## Rb₃Sr(SbO₄)₂ (space group #154)
ML-DFT (r2SCAN) results
CBM effective mass: 6 mₑ

## largely disordered AlMo on amorphous HfO2 with 2 O/nm² between them
ML-DFT (r2SCAN) results
remark: a learned potential made the glass
work of separation W_sep without relaxation: 2.9 J/m2

## La₂MgGaCu₇Se₉ (space group #82)
ML-DFT (r2SCAN) results
elastic shear modulus: 24 GPa

## Ta2Al5ZnCr3Ir7 (space group Pc)
ML-DFT (r2SCAN) results
estimated energy gap: 0.0 eV

## TaNb₂Re₂Si₃Ir (111) surface (space group #1)
ML-DFT (r2SCAN) results
surface energy per unit area: 2.5 J/m2

## Zn on diamond(001)
ML-r2SCAN with HSE06 band edges results
remark: this method failed a lab check
Schottky barrier to the conduction band: 4.7 eV

## Li2PdF4 (space group P21/c)
ML-DFT (r2SCAN) results
CBM effective mass: 11 mₑ

## Tl₂Sb₂O(PO₄)₂ (space group #15)
ML-PBEsol+U results
static k value: 15

## Ge2BiTe3S (space group P-3m1)
ML-DFT (r2SCAN) results
elastic shear modulus: 11 GPa

## Sn₃N₄ (space group #227), sulfur atom occupying a nitrogen lattice site
ML-hybrid DFT (HSE06) results
remark: further charges may be stable
donor level (+1/0) above Ev: 1.7 eV

## CdBe₃O₄ (space group #215), neutral missing cadmium atom, under cadmium-rich conditions
ML-DFT (r2SCAN) results
formation energy: 4.5 eV

## Ca₆B₇O₁₆ (space group #220), calcium vacancy (v_Ca) diffusion, path: the easiest
ML-r2SCAN on a learned potential's paths results
diffusion barrier: 1.6 eV

## β-In0.25Ga1.75O3/β-In0.5Ga1.5O3 on β-Al1.5In0.25Ga0.25O3(010)
an ML model of a dielectric-dependent hybrid with spin–orbit coupling results
remark: this method failed a lab check
barrier height for holes going from β-In₀.₂₅Ga₁.₇₅O₃ to β-In₀.₅Ga₁.₅O₃: -0.1 eV

## TiN(001)/Li₃PO₄(110) interface
ML-r2SCAN+rVV10 results
remark: this method failed a lab check
separation work: 0.7 J/m2

## AgZn on Si(110), with segregated H
ML-DFT (r2SCAN) results
interface energy per unit area: 0.9 J/m2

## Ce₂SbAsPb₄O₁₂ (space group #42)
ML-DFT (r2SCAN) results
CBM effective mass: 6 mₑ

## HfRuB₂ (space group #62)
ML-DFT (r2SCAN) results
elastic shear modulus: 156 GPa

## monolayer MoSi2N4 on Sb(01-12)
ML-r2SCAN+rVV10 with HSE06 band edges results
remark: this method failed a lab check
Schottky barrier to the conduction band: 0.5 eV

## amorphous SiO2/HfO2 with an oxide layer of 75% Li and 25% Ti
ML-DFT (r2SCAN) results
remark: a learned potential made the glass; this method failed a lab check; the HfO2 is largely crystalline
threshold voltage shift: -0.78 V

## LiPt₃B (21-30) surface (space group #189)
an ML model of the study of adsorption in HSE06+D4 (starting from r2SCAN+rVV10's structures) results
HSE06-D4 adsorption energy of CO: -2.2 eV

## monolayer phosphorene on Fe(100)
ML-r2SCAN+rVV10 with HSE06 band edges results
remark: this method failed a lab check
Schottky barrier to the conduction band: 0.7 eV

## Ti (space group P63/mmc), dilute Zn solute
ML-DFT (r2SCAN) results
E_sol relative to the pure solute element: -0.3 eV

## Li₂CaBr₄ (space group #139)
ML-r2SCAN+rVV10 results
CBM effective mass: 0.5 mₑ

## NbTi on amorphous HfO2
ML-DFT (r2SCAN) results
remark: a learned potential made the glass; this method failed a lab check
metal gate effective work function: 3.7 eV